Within ML-r2SCAN meta-GGA, amorphous SiO2/HfO2 with an oxide layer of 75% Ag and 25% Cs (remark: a learned potential made the glass; this method failed a lab check; the HfO2 is largely crystalline) is found to have a Vt shift of -1.351 V.
Within ML-r2SCAN meta-GGA, amorphous SiO2/HfO2 with an oxide layer of 50% Mg and 50% Ti, at 10.9×10¹⁴ cations/cm² (remark: a learned potential made the glass; this method failed a lab check; the HfO2 is largely crystalline) is found to have a Vt shift of -0.180 V.
amorphous SiO2/HfO2 with a mixed-oxide dipole layer (50% Ce, 50% La, 3.6×10¹⁴ cations/cm²) was studied in ML-r2SCAN meta-GGA (remark: a learned potential made the glass; this method failed a lab check; the HfO2 is largely crystalline), where its Vt shift equals -0.541 V.
amorphous SiO2/HfO2 with an oxide layer of 75% Na and 25% Y was studied in ML-r2SCAN meta-GGA (remark: a learned potential made the glass; this method failed a lab check; the HfO2 is largely crystalline), where its Vt shift equals -1.359 V.
SiO2/HfO2 (amorphous, oxide dipole layer with Na/V = 50/50) was studied in ML-r2SCAN meta-GGA (remark: a learned potential made the glass; this method failed a lab check; the HfO2 is largely crystalline), where its Vt shift equals -1.096 V.
SiO2/HfO2 (amorphous, oxide dipole layer with Sm/Rb = 75/25) was studied in ML-r2SCAN meta-GGA (remark: a learned potential made the glass; this method failed a lab check; the HfO2 is largely crystalline), where its Vt shift equals -0.888 V.
Within ML-r2SCAN meta-GGA, SiO2/HfO2 (amorphous, oxide dipole layer with Zr/P = 75/25) (remark: a learned potential made the glass; this method failed a lab check; the HfO2 is largely crystalline) is found to have a Vt shift of -0.179 V.
Within ML-r2SCAN meta-GGA, amorphous SiO2/HfO2 with an oxide layer of 75% Nb and 25% Te (remark: a learned potential made the glass; this method failed a lab check; the HfO2 is largely crystalline) is found to have a Vt shift of -0.476 V.
amorphous SiO2/HfO2 with an oxide layer of 50% Dy and 50% Lu, at 10.9×10¹⁴ cations/cm² was studied in ML-r2SCAN meta-GGA (remark: a learned potential made the glass; this method failed a lab check; the HfO2 is largely crystalline), where its Vt shift equals -0.309 V.
SiO2/HfO2 (amorphous, oxide dipole layer with Ba/La = 50/50) was studied in ML-r2SCAN meta-GGA (remark: a learned potential made the glass; this method failed a lab check; the HfO2 is largely crystalline), where its Vt shift equals -1.063 V.
SiO2/HfO2 (amorphous, oxide dipole layer with Lu/Sn = 50/50) was studied in ML-r2SCAN meta-GGA (remark: a learned potential made the glass; this method failed a lab check; the HfO2 is largely crystalline), where its Vt shift equals -0.131 V.
Within ML-r2SCAN meta-GGA, amorphous SiO2/HfO2 with an oxide layer of 75% Sr and 25% Yb (remark: a learned potential made the glass; this method failed a lab check; the HfO2 is largely crystalline) is found to have a Vt shift of -0.976 V.
Within ML-r2SCAN meta-GGA, amorphous SiO2/HfO2 with an oxide layer of 75% Sn and 25% Be (remark: a learned potential made the glass; this method failed a lab check; the HfO2 is largely crystalline) is found to have a Vt shift of 0.003 V.
Within ML-r2SCAN meta-GGA, amorphous SiO2/HfO2 with a mixed-oxide dipole layer (50% Be, 50% Nb, 10.9×10¹⁴ cations/cm²) (remark: a learned potential made the glass; this method failed a lab check; the HfO2 is largely crystalline) is found to have a Vt shift of -0.029 V.
SiO2/HfO2 (amorphous, oxide dipole layer with Te/Al = 75/25) was studied in ML-r2SCAN meta-GGA (remark: a learned potential made the glass; this method failed a lab check; the HfO2 is largely crystalline), where its Vt shift equals -0.661 V.
Within ML-r2SCAN meta-GGA, amorphous SiO2/HfO2 with a dipole layer of Na oxide (remark: a learned potential made the glass; this method failed a lab check; the HfO2 is largely crystalline) is found to have a Vt shift of -1.634 V.
Within ML-r2SCAN meta-GGA, amorphous SiO2/HfO2 with an oxide layer of P, at 3.6×10¹⁴ cations/cm² (remark: a learned potential made the glass; this method failed a lab check; the HfO2 is largely crystalline) is found to have a Vt shift of -0.478 V.
SiO2/HfO2 (amorphous, oxide dipole layer with Ga/Y = 75/25) was studied in ML-r2SCAN meta-GGA (remark: a learned potential made the glass; this method failed a lab check; the HfO2 is largely crystalline), where its Vt shift equals -0.034 V.
Within ML-r2SCAN meta-GGA, SiO2/HfO2 (amorphous, oxide dipole layer with Nb/Ti = 75/25) (remark: a learned potential made the glass; this method failed a lab check; the HfO2 is largely crystalline) is found to have a Vt shift of -0.198 V.
Within ML-r2SCAN meta-GGA, SiO2/HfO2 (amorphous, oxide dipole layer with In/Ta = 75/25) (remark: a learned potential made the glass; this method failed a lab check; the HfO2 is largely crystalline) is found to have a Vt shift of -0.116 V.
Within ML-r2SCAN meta-GGA, SiO2/HfO2 (amorphous, oxide dipole layer with Mo/Ga = 50/50) (remark: a learned potential made the glass; this method failed a lab check; the HfO2 is largely crystalline) is found to have a Vt shift of -0.017 V.
Within ML-r2SCAN meta-GGA, amorphous SiO2/HfO2 with an oxide layer of Y, at 3.6×10¹⁴ cations/cm² (remark: a learned potential made the glass; this method failed a lab check; the HfO2 is largely crystalline) is found to have a Vt shift of -0.389 V.
amorphous SiO2/HfO2 with an oxide layer of 50% Eu and 50% Lu, at 10.9×10¹⁴ cations/cm² was studied in ML-r2SCAN meta-GGA (remark: a learned potential made the glass; this method failed a lab check; the HfO2 is largely crystalline), where its Vt shift equals -0.353 V.
Within ML-r2SCAN meta-GGA, amorphous SiO2/HfO2 with an oxide layer of 75% Ti and 25% Lu (remark: a learned potential made the glass; this method failed a lab check; the HfO2 is largely crystalline) is found to have a Vt shift of -0.063 V.